Surrogate-model predictions for real and hypothetical materials.

When hexagonal radium tin telluride (Ra10Sn3Te3) (space group P-62m) is calculated with ML-r2SCAN, the formation energy from the elements is -1.03 eV atom⁻¹.
We ran ML-r2SCAN+rVV10 on the (110) facet of tetragonal indium aluminum arsenide (InAl3As4) (space group I-42m) (from the bulk band edges) and found that its E_vac − E_VBM is 5.51 eV.
When the (120) facet of orthorhombic PdCs2TeO6 (space group Pmn21) is calculated with ML-r2SCAN, the surface energy σ is 0.41 J m⁻².
We ran ML-r2SCAN on the (110) facet of orthorhombic Zr2AgAl intermetallic (space group Cmcm) and found that its workfunction is 3.81 eV.
When a film of Au (111) on BaF2 (110) (fluorite structure) is calculated with ML-r2SCAN+rVV10 with HSE06 band edges, the electron injection barrier is 5.11 eV.
We ran ML-RPBE on the (101) facet of orthorhombic HfIrSn intermetallic (space group Pnma) and found that its hydrogen adsorption energy calculated with the RPBE functional is -0.68 eV.
When orthorhombic NbMn2Ge3O12 (space group Ccce) is calculated with ML-r2SCAN+U (remark: without LO-TO splitting), the highest-frequency Γ mode without LO–TO splitting is 838 cm⁻¹.
When glassy germanium-antimony-selenium (25 at.% Ge, 11 at.% Sb and 64 at.% Se) is calculated with ML-r2SCAN+rVV10 (remark: a learned potential made the glass), the density (d) is 4.44 g cm⁻³.